| Crystal | Theory | Remark | Result |
|---|---|---|---|
| LaAl0.75Sc0.25O3/PbTiO3 on KTaO3(001) | an ML model of a dielectric-dependent hybrid + spin-orbit coupling | this method failed a lab check | valence band step from PbTiO3 to LaAl0.75Sc0.25O3 -1.12 eV |
| interface of β-Al0.75In0.25GaO3 with β-Al0.75Ga1.25O3, coherently strained to (−201)-oriented β-Al1.25In0.25Ga0.5O3 | an ML model of a dielectric-dependent hybrid + spin-orbit coupling | this method failed a lab check | valence band step from β-Al0.75Ga1.25O3 to β-Al0.75In0.25GaO3 0.20 eV |
| interface of β-Al1.25Ga0.75O3 with β-Ga2O3, coherently strained to (−201)-oriented β-Al0.5Ga1.5O3 | an ML model of a dielectric-dependent hybrid + spin-orbit coupling | this method failed a lab check | valence band step from β-Ga2O3 to β-Al1.25Ga0.75O3 -0.29 eV |
| BaHf0.75Ti0.25O3/CaHfO3 on KTaO3(001) | an ML model of a dielectric-dependent hybrid + spin-orbit coupling | this method failed a lab check | valence band step from CaHfO3 to BaHf0.75Ti0.25O3 0.18 eV |
| interface of SrSnO3 with LaScO3, coherently strained to (001)-oriented PbHfO3 | an ML model of a dielectric-dependent hybrid + spin-orbit coupling | this method failed a lab check | valence band step from LaScO3 to SrSnO3 -0.57 eV |
| interface of BiAl0.75Sc0.25O3 with SrSnO3, coherently strained to (001)-oriented GdScO3 | an ML model of a dielectric-dependent hybrid + spin-orbit coupling | this method failed a lab check | valence band step from SrSnO3 to BiAl0.75Sc0.25O3 1.35 eV |
| interface of LaYO3 with PbZr0.75Sn0.25O3, coherently strained to (001)-oriented KNbO3 | an ML model of a dielectric-dependent hybrid + spin-orbit coupling | this method failed a lab check | valence band step from PbZr0.75Sn0.25O3 to LaYO3 -0.61 eV |
| LaGaO3/KTa0.5Nb0.5O3 on SrTiO3(001) | an ML model of a dielectric-dependent hybrid + spin-orbit coupling | this method failed a lab check | valence band step from KTa0.5Nb0.5O3 to LaGaO3 0.01 eV |
| interface of β-In0.25Ga1.75O3 with β-Al0.75Ga1.25O3, coherently strained to (010)-oriented β-AlIn0.5Ga0.5O3 | an ML model of a dielectric-dependent hybrid + spin-orbit coupling | this method failed a lab check | valence band step from β-Al0.75Ga1.25O3 to β-In0.25Ga1.75O3 -0.08 eV |
| interface of LaSc0.75Y0.25O3 with CaHf0.25Sn0.75O3, coherently strained to (001)-oriented K0.5Ag0.5NbO3 | an ML model of a dielectric-dependent hybrid + spin-orbit coupling | this method failed a lab check | valence band step from CaHf0.25Sn0.75O3 to LaSc0.75Y0.25O3 0.78 eV |
| KTaO3/NaSbO3 on Ba0.5Pb0.5TiO3(001) | an ML model of a dielectric-dependent hybrid + spin-orbit coupling | this method failed a lab check | valence band step from NaSbO3 to KTaO3 0.41 eV |
| interface of KNbO3 with YIn0.75Lu0.25O3, coherently strained to (001)-oriented PbSnO3 | an ML model of a dielectric-dependent hybrid + spin-orbit coupling | this method failed a lab check | valence band step from YIn0.75Lu0.25O3 to KNbO3 0.14 eV |
| interface of Ba0.5Sr0.5TiO3 with K0.5Ag0.5NbO3, coherently strained to (001)-oriented KSbO3 | an ML model of a dielectric-dependent hybrid + spin-orbit coupling | this method failed a lab check | valence band step from K0.5Ag0.5NbO3 to Ba0.5Sr0.5TiO3 -0.10 eV |
| interface of Sr0.5Pb0.5SnO3 with SrZr0.25Ti0.75O3, coherently strained to (001)-oriented KNbO3 | an ML model of a dielectric-dependent hybrid + spin-orbit coupling | this method failed a lab check | valence band step from SrZr0.25Ti0.75O3 to Sr0.5Pb0.5SnO3 0.48 eV |
| interface of PbSnO3 with KTa0.5Nb0.5O3, coherently strained to (001)-oriented KTaO3 | an ML model of a dielectric-dependent hybrid + spin-orbit coupling | this method failed a lab check | valence band step from KTa0.5Nb0.5O3 to PbSnO3 0.50 eV |
| interface of β-Ga2O3 with β-Al0.25Ga1.75O3, coherently strained to (−201)-oriented β-Al0.75In0.5Ga0.75O3 | an ML model of a dielectric-dependent hybrid + spin-orbit coupling | this method failed a lab check | valence band step from β-Al0.25Ga1.75O3 to β-Ga2O3 0.01 eV |